Surrogate-model predictions

At the estimated r²SCAN+rVV10 level, Fm-3m TiC(100) on Fm-3m Rb2O(100) (remark: this method failed a lab check: work of separation) shows an interfacial work of separation of 0.38 J m-2. According to estimated r²SCAN+rVV10, rhombohedral Zr₃O(0001) on top of hexagonal NiSb(10-10) has an interfacial work of separation of 2.96 J m-2. At the estimated r²SCAN+rVV10 level, Fd-3m LaNi2(111) on Pm-3m YAg(110) shows an interfacial work of separation of 1.98 J m-2. At the estimated r²SCAN+rVV10 level, tetragonal TiAl(101) on top of orthorhombic Co₂Si(001) shows an interfacial work of separation of 4.23 J m-2. According to estimated r²SCAN+rVV10, P6/mmm ThIr5(11-21) on P-31c Ti3O(0001) has an interfacial work of separation of 5.7 J m-2. According to estimated r²SCAN+rVV10, fcc Au(111) on top of cubic ZrRu(111) has an interfacial work of separation of 3.38 J m-2. According to estimated r²SCAN+rVV10, fcc Au(111) on top of rhombohedral MgPdF₆(0001) (remark: this method failed a lab check: work of separation) has an interfacial work of separation of 0.95 J m-2. At the estimated r²SCAN+rVV10 level, L12 ThRh₃(111) on top of cubic CoAl(100) shows an interfacial work of separation of 4.37 J m-2. At the estimated r²SCAN+rVV10 level, cubic GeTe(100) on top of hexagonal BaAgSb(0001) shows an interfacial work of separation of 0.5 J m-2. According to estimated r²SCAN+rVV10, cubic TmAu(111) on top of cubic BeS(110) (remark: this method failed a lab check: work of separation) has an interfacial work of separation of 1.16 J m-2. At the estimated r²SCAN+rVV10 level, cubic LaRh₂(110) on top of cubic LaPt₂(100) shows an interfacial work of separation of 3.1 J m-2. According to estimated r²SCAN+rVV10, tetragonal BaTe₃(001) on top of cubic AlAs(100) has an interfacial work of separation of 1.78 J m-2. At the estimated r²SCAN+rVV10 level, Pm-3m YZn(100) on Fm-3m SnTe(110) (remark: this method failed a lab check: work of separation) shows an interfacial work of separation of 2.13 J m-2. At the estimated r²SCAN+rVV10 level, monoclinic HfZrO₄(001) [ferroelectric hafnia (100)] on top of cubic Rb₂TeCl₆(100) shows an interfacial work of separation of 0.36 J m-2. At the estimated r²SCAN+rVV10 level, rhombohedral RbLaS₂(10-14) on top of cubic CdS(110) shows an interfacial work of separation of 0.67 J m-2. According to estimated r²SCAN+rVV10, hcp Lu(10-11) on top of fcc Pt(110) has an interfacial work of separation of 5.95 J m-2. At the estimated r²SCAN+rVV10 level, tetragonal CdAs₂(100) on top of hexagonal CdS(10-10) shows an interfacial work of separation of 0.62 J m-2. At the estimated r²SCAN+rVV10 level, hexagonal FeSn(0001) on top of hexagonal Hf₃Al₃C₅(0001) shows an interfacial work of separation of 2.52 J m-2. According to estimated r²SCAN+rVV10, orthorhombic SrSn(010) on top of orthorhombic perovskite NaMgF₃(010) (remark: this method failed a lab check: work of separation) has an interfacial work of separation of 0.67 J m-2. According to estimated r²SCAN+rVV10, the MnP-type PdSi(011)–Au(111) interface (remark: this method has passed no lab check, and failed one on pairs that react) has an interfacial work of separation of 2.41 J m-2. According to estimated r²SCAN+rVV10, defect chalcopyrite ZnAl₂Te₄(100) on top of PbFCl-type CaHBr(001) has an interfacial work of separation of 0.14 J m-2. According to estimated r²SCAN+rVV10, Cmcm Zr3AlN(021) on P4/mmm K2PtCl4(001) (remark: this method failed a lab check: work of separation) has an interfacial work of separation of 1.43 J m-2. At the estimated r²SCAN+rVV10 level, Fm-3m CsH(110) on Fm-3m SrCl2(110) shows an interfacial work of separation of 0.45 J m-2. According to estimated r²SCAN+rVV10, tetragonal Hf₅Te₄(110) on top of tetragonal CuAl₂(101) has an interfacial work of separation of 1.22 J m-2.